# Predictions of a model fitted to DFT for known or invented materials

compound & symmetry & method & mean sound speed [km/s] \\
\hline
Ca4Mn2Mo3S2 & P2/c & ML-r²SCAN & 2.97 \\